At the ML-HSE06 level, amorphous Se62Ti38 oxide (remark: a learned potential made the glass) shows a predicted gap with tail states of 3.94 eV. At the ML-HSE06 level, LiTlSeO4 (P63) shows a predicted band gap of 5.37 eV. According to ML-r²SCAN with HSE06's shift, non-crystalline magnesium-niobium-arsenic (30 at.% Mg, 15 at.% Nb and 55 at.% As) (remark: a learned potential made the glass; this method failed a lab check) has a predicted Tauc gap of 1.93 eV. At the ML-r2SCAN level, Na4Sc2Si23NiB6 (Cmm2, #35) shows a shear modulus of 72 GPa. At the ML-r²SCAN+rVV10 level, the interface between La(001) and SrMoO4(001) (scheelite type) (remark: this method failed a lab check) shows a work of separation of 1.68 J/m². At the ML-r2SCAN level, the Mg_Cu + Cu_Mg antisite pair in Cu4MgO (I222, #23) (charge: 0) shows an energy to exchange two nearby atoms of 1.06 eV. At the ML-r2SCAN level, Sr16ScIn3Pt2 (P63mc) shows a bulk modulus of 20.4 GPa. At the ML-r2SCAN level, Ti3Co2Ni (P4/mmm, #123) shows a formation energy of -0.38 eV/atom. At the ML-r2SCAN level, the (11-20) facet of LaGa (P-6m2, #187) shows a work function of 2.78 eV. At the ML-r2SCAN level, Fr2YAgF6 (Fm-3m, #225) shows a mean electron effective mass of 0.47 m_e. According to an ML model of the study of a defect (r²SCAN, against HSE06's band edges), Cl replacing O in praseodymium(III) phosphate (I41/amd, #141) (remark: further charges may be stable) has a defect's formation energy in mid-gap, under the growth that favours it of 2.81 eV. According to ML-r2SCAN, ZnGeAsN (R3m, #160) has a bulk modulus of 104 GPa.